Output of a DFT surrogate for possibly hypothetical materials

When Ba2MgAu4Pd3 intermetallic (P-4m2) is calculated with ML-r2SCAN, the absorption of a small sphere in water (700 to 1350 nm) is 6.60 μm²/μm³.